Estimates, from a fitted model

For each compound: ML-estimated coefficient of thermal conductivity [W/(m K)]; ML-estimated temperature of fusion [kelvins]; ML-estimated modulus of compression [GPa]; ML-estimated formation energy [eV/atom]
K3SbS3 | 1.06 920 18 -1.1
Zn0.29Mg0.71Se | 4.06 1573 55 -1.3
Rb0.03K0.97AgSe | 0.85 1105 30 -0.79
rhombohedral Mg2Ge3S3 (R3) | 3.32 1235 48 -0.9
YbCd0.04Mg1.96Bi2 | 2.54 1169 38 -0.61
GaNaO6Ti2 | 3.18 1551 120 -2.8
CsPS2 | 1.08 717 13 -0.8
TiCoP | 11.1 2020 200 -1.1